Every entry in this file is a machine-learned estimate of what the listed functional would return, not a calculated or measured result. Some random noise has been added.

The surrogate r2SCAN+rVV10 result for the work of adhesion (energy per area to part the interface into relaxed surfaces, leaving the impurity where the energy is lower) of Au(111)/NbC(110) (rock salt structure) with 12.1 Cl atoms per square nanometre between film and substrate (remark: this method has passed no lab check, and failed one on pairs that react) is 1.4 J/m2.
Note on interstitial C where amorphous HfSiO4 meets Si(001) (remark: an idealized interface; a learned potential made the glass): interfacial segregation energy (energy at the preferred interface site, taking the semiconductor interior as zero) with surrogate r2SCAN is about -1.1 eV.
The segregation energy (negative when the best interface site is more stable than a site inside the semiconductor) obtained with surrogate r2SCAN for the N_Si substitutional defect at the plane of contact between NiGe and Si(001) (remark: an idealized interface) is about -2.5 eV.
The association energy (energy released on pairing, with all species neutral) for the 1NN complex of the P_Ti substitutional defect with Hf on the Ti sublattice in rutile TiO2, according to surrogate HSE06, is 0.95 eV.
For Cu(111) bonded to rock salt-type ZrC(001) with Cl at an areal density of 9.0 nm^-2 in between (remark: not checked against measurements), the impurity-modified work of separation expected from surrogate r2SCAN is 0.83 J/m2.
The surrogate r2SCAN+rVV10 functional places the interfacial work of separation for the interface between Rh(111) and MoN(10-11) (δ-MoN structure) containing O at 3/4 monolayer coverage (remark: this method has passed no lab check, and failed one on pairs that react) at about 1.72 J/m².
Evaluating the defect binding energy (pair and separate parts all uncharged, positive means bound) for an interstitial Li atom and a single Na interstitial in adjacent positions in the tetragonal SrTiO3 lattice with surrogate HSE06 gives 0.7 eV.
Surrogate HSE06 predicts the binding energy for Y on the La sublattice paired with a single Nb interstitial at nearest-neighbour distance in LaAlO3 (remark: all defects neutral) to be about 2.3 eV.
In the surrogate HSE06 description of the Ta_i defect added to a dopant-vacancy complex of composition Be3V in Si (Fd-3m), the incremental binding energy (separate cluster and interstitial minus the combined complex, all neutral) is 2.45 eV.
When substitutional Bi on the Si site at the boundary between SiGe(110) and a film of Pt3Si (remark: an idealized interface) is treated with surrogate r2SCAN, the interface segregation energy is -2.0 eV.
According to surrogate r2SCAN, the relaxed film-substrate work of separation for Cu(111) in contact with Li2SiO3(100) (lithium metasilicate structure) across an interface containing 8.1 B atoms per square nanometre (remark: not checked against measurements) equals about 0.8 J/m2.
Result for a pair of adjacent defects in germanium comprising substitutional P on the Ge site and Mo on a host lattice site, surrogate HSE06 level, pair stabilization energy (energy saved by combining two neutral defects into a neutral complex): 1.8 eV.
The surrogate HSE06 result for the binding energy (drop in energy from two distant neutral defects to one neutral pair) of a single Na atom replacing Ge next to Sn occupying one Ge site in germanium is 1.0 eV.
[surrogate HSE06] The defect-pair binding energy (all species neutral, positive for attraction) for a complex of the P_N substitutional defect and a single H interstitial at nearest-neighbour separation in Si3N4 (P63/m) is about 1.2 eV.
The surrogate r2SCAN+rVV10 prediction for the separation energy per unit area (after relaxation, impurity kept on the side that minimizes the energy) of a layer of TiAl(101) on a substrate of TaN-ended ε-Fe2N-type Ta2N(11-21) with Mg at 13.7 atoms per nm² sandwiched between them (remark: this method has passed no lab check, and failed one on pairs that react) is 1.86 J/m2.
For the Ga_Ge substitutional defect at an interface site in the ZrSi2/Ge(111) stack (remark: an idealized interface), the interfacial dopant segregation energy expected from surrogate r2SCAN is -0.56 eV.
